According to ML-HSE06, LiCoZrO4 (No. 62) has an estimated band gap Eg of 3.76 eV. At the ML-HSE06 level, NaHoF4 (No. 12) (remark: 4f levels left out) shows an estimated band gap Eg of 9.05 eV. At the ML-HSE06 level, C2H8AuBrN4S2 (No. 15) shows an estimated band gap Eg of 3.82 eV. According to ML-GW (G0W0@r2SCAN), La2Te(CBr2)2 (No. 15) has an estimated band gap Eg of 3.19 eV. According to ML-HSE06, Ag3AsS3 (No. 161) has an estimated band gap Eg of 1.90 eV. At the ML-HSE06 level, BaBiTaO6 (P-31c) shows an estimated band gap Eg of 3.12 eV. According to ML-DD-RSH-CAM with spin-orbit coupling, Mg18GeSe6S13 (No. 148) has an estimated band gap Eg of 3.13 eV. According to ML-HSE06, Mn2Ge2O7 (No. 12) has an estimated band gap Eg of 2.66 eV.